Within ML-PBEsol+U, Ca4RuSe6 [R-3c] is found to have a static dielectric constant of 19.6.

Within ML-DFT-r2SCAN, Nd2Se2O5(SeO3)2 [P2_1/c] is found to have a static dielectric constant of 10.6.